Surrogate-model predictions

## P-6m2 WC(10-10)/I4/mcm Ba3SiO5(001) interface
estimated r2SCAN+rVV10 results
remark: this method failed a lab check: work of separation
work of separation per unit area: 0.82 J m-2

## Cmcm FeAl6(100)/Pa-3 RuTe2(110) interface
estimated r2SCAN+rVV10 results
remark: this method failed a lab check: work of separation
work of separation per unit area: 1.92 J m-2

## Tl(0001) on YVO4(100) (zircon structure)
estimated r2SCAN+rVV10 results
remark: this method failed a lab check: a work of adhesion's change between two substrates
interface separation energy: 0.47 J m-2

## P-6m2 LiPd(10-10)/Fm-3m Fe3Al(100) interface
estimated r2SCAN+rVV10 results
work of separation per unit area: 3.44 J m-2